Estimates, from a fitted model

# ML-estimated Debye temperature [K]; ML-estimated formation enthalpy [eV per atom]
Mn$_{2.66}$Pd$_{5}$B$_{1.84}$Sn$_{0.16}$: 280 -0.42
LaNi$_{2}$P$_{1.7}$Ge$_{0.3}$: 410 -0.99
Y$_{3}$Rh$_{0.98}$B$_{0.02}$ (Pnma): 190 -0.52
C5Hf6: 480 -1.07
CaMn1.6Fe0.4As2: 290 -0.74
Cs$_{2}$LiBrO: 150 -1.72
Pr$_{0.1413}$Ti$_{0.8007}$Fe$_{1.902}$Mo$_{0.156}$: 420 -0.19
Hf$_{0.7}$Pr$_{0.3}$: 190 -0.07
Sn0.25Se0.75O: 230 -0.90
Yb$_{2.9}$Tm$_{1.1}$Bi$_{3}$: 160 -0.97
BaCa$_{5}$P$_{2}$N$_{2}$: 380 -1.16
FeAlCu$_{2}$: 370 -0.13
YIr$_{2.8}$Rh$_{0.2}$B: 310 -0.66
Gd$_{2}$Mg$_{2}$In$_{4}$S$_{11}$: 270 -1.35
K2Ag3Tl: 150 -0.05
V$_{4}$Pd$_{2}$S$_{8}$ (R$\bar{3}$): 320 -0.89
Ba6YFe(BO3)6: 400 -3.04
PdMg$_{2}$: 300 -0.51
Al$_{0.4}$TiNi$_{2}$As$_{0.6}$ (Fm$\bar{3}$m): 330 -0.61
Hg$_{0.9}$Mn$_{0.1}$Te: 130 -0.20
RbP2S2: 180 -0.70
SrRuAsO$_{0.95}$I$_{0.05}$: 280 -1.66
TaTe$_{1.45}$Se$_{0.55}$: 160 -0.56
HfBNi: 420 -0.74
SrCu$_{2}$O$_{4}$: 380 -1.46
Sc$_{3}$Ru (Pnma): 300 -0.41
YSbAl: 280 -0.80
As$_{3}$Nb$_{2}$Ni$_{3}$: 350 -0.53
YSi$_{3}$: 470 -0.43
Ta6Ni7 (R-3m): 320 -0.26
NiGe$_{2}$Rh$_{2}$O$_{8}$: 490 -1.46
Nd$_{2}$Cu$_{6}$Pt$_{5}$ (I4/mmm): 280 -0.48